To the reader: each result here is what a machine-learned model estimates the named functional would give, not a calculation or measurement. Some random noise has been added.

As for a defect pair of a vacancy on the oxygen sublattice and antimony substituting for copper (V_O–Sb_Cu) in cuprite (copper(I) oxide), the binding energy (positive if they attract) (between neutral defects) with ML-estimated hybrid DFT (HSE06) comes out at 1.6 eV.
Within the ML-estimated hybrid DFT (HSE06) approximation, the binding energy (positive if they attract) (between neutral defects) for Br on As's site next to interstitial F in CuAu-I ordered InGaAs2 (P-4m2, an ordered alloy) takes the value 1.6 eV.
The value we adopt for the ML-estimated hybrid DFT (HSE06) binding energy (cost of moving the two defects far apart, all species neutral) of the nearest-neighbour pair of one Pt atom in place of a host Mo atom and Br at a site normally held by Se in MoSe₂ monolayer is about 2.7 eV.
As for the Li-vacancy pair (Li_Ce–v_O) in fluorite CeO2, the binding energy Eb (energy released on pairing) for neutral defects with ML-estimated hybrid DFT (HSE06) comes out at 4.2 eV.
ML-estimated hybrid DFT (HSE06) | the Zr–Na complex (Zr_Mo–Na_i) in 2H-MoS2 | binding energy (positive if they attract) (between neutral defects) | about 1.24 eV
For MoTe₂ monolayer containing C occupying one Mo site and an added Co atom on top of the layer as nearest neighbours, ML-estimated hybrid DFT (HSE06) gives the binding energy (drop in energy from two distant neutral defects to one neutral pair) as 2.4 eV.
System: Co on Al's site next to Se on O's site in α-Al2O3 (R-3c); functional: ML-estimated hybrid DFT (HSE06); binding energy E<sub>b</sub> for neutral pair from neutral constituents (> 0 is attractive): 1.3 eV.
Based on ML-estimated hybrid DFT (HSE06), the pair binding energy for neutral defects (positive means attraction) for Te on S's site next to interstitial Co in zinc-blende ZnS (F-43m) is estimated at 0.6 eV.
The ML-estimated hybrid DFT (HSE06) number for the binding energy of the complex (neutral defects, energy released on pairing) of a Cr–Co defect pair (Cr_i–Co_i) in cubic BAs (F-43m, #216) is 0.7 eV.
With ML-estimated hybrid DFT (HSE06), the binding energy for neutral pair from neutral constituents (positive if bound) for Fe at an interstitial site next to vanadium at an interstitial site in quartz (SiO2) (P3_221, no. 154) is 2.15 eV.
The ML-estimated hybrid DFT (HSE06) binding energy (cost of moving the two defects far apart, all species neutral) for a single Ta atom replacing W and an extra Au atom on the monolayer side by side in WS₂ monolayer is 1.15 eV.
The ML-estimated hybrid DFT (HSE06) result for the binding energy of the complex for neutral defects (positive means attraction) of B<sub>Ga</sub>-Ta<sub>i</sub> in gallium arsenide (GaAs) is 1.05 eV.
At the ML-estimated hybrid DFT (HSE06) level, the E_bind for neutral defects (positive if bound) for Pt_Si–C_i in alpha-quartz SiO2 is about 3.93 eV.
For reference, the ML-estimated hybrid DFT (HSE06) Eb (neutral defects, energy released on pairing) for silicon substituting for arsenic next to iron substituting for boron in cubic boron monoarsenide (F-43m, no. 216) is about 0.9 eV.
For the nickel interstitial next to beryllium at the germanium position (Ni(i)–Be(Ge)) in tetragonal GeO2, the E_bind (neutral pair from neutral constituents, isolated defects minus complex) at the ML-estimated hybrid DFT (HSE06) level of theory is 6.00 eV.
Based on ML-estimated hybrid DFT (HSE06), the E$_b$ (neutral pair from neutral constituents, > 0 is attractive) for the selenium-lanthanum pair (Se$_\text{O}$–La$_\text{Y}$) in C-type Y$_2$O$_3$ is estimated at 0.7 eV.
What does ML-estimated hybrid DFT (HSE06) give for the binding energy (positive if they attract) (between neutral defects) of a germanium atom occupying a hafnium lattice site adjacent to a bromine atom occupying an oxygen lattice site in HfZrO4 (Pc, an ordered alloy)? 1.8 eV.
